formula & method & remark & electron barrier [eV] \\
\hline
monolayer PdSe$_2$ contacted by Mg(10-10) & ML-r2SCAN+rVV10 with HSE06 band edges & this method failed a lab check & 0.8 \\
monolayer WSi$_2$N$_4$ contacted by WSi$_2$(110) & ML-r2SCAN+rVV10 with HSE06 band edges & this method failed a lab check & 1.0 \\
monolayer PtS$_2$ contacted by Sb(0001) & ML-r2SCAN+rVV10 with HSE06 band edges & this method failed a lab check & 0.4 \\
monolayer MoSe2 on TiSe2 & ML-r2SCAN+rVV10 with HSE06 band edges & this method failed a lab check & 1.5 \\
monolayer MoSSe (S side down) on Ni(100) & ML-r2SCAN+rVV10 with HSE06 band edges & this method failed a lab check & 0.7 \\
monolayer MoSe$_2$ contacted by Mg(0001) & ML-r2SCAN+rVV10 with HSE06 band edges & this method failed a lab check & 0.5 \\
monolayer HfSe2 on TiN(100) & ML-r2SCAN+rVV10 with HSE06 band edges & this method failed a lab check & 0.1 \\
monolayer Sb$_2$Te$_3$ contacted by Nb(110) & ML-r2SCAN+rVV10 with HSE06 band edges & this method failed a lab check & -0.2 \\
monolayer GeSe contacted by Pt(111) & ML-r2SCAN+rVV10 with HSE06 band edges & this method failed a lab check & 1.0 \\
monolayer GeS contacted by NiAl(110) & ML-r2SCAN+rVV10 with HSE06 band edges & this method failed a lab check & 1.1 \\
monolayer SnO contacted by Rh(111) & ML-r2SCAN+rVV10 with HSE06 band edges & this method failed a lab check & 1.8 \\
monolayer ZrS$_2$ contacted by Ta$_2$Se & ML-r2SCAN+rVV10 with HSE06 band edges & this method failed a lab check & 0.3 \\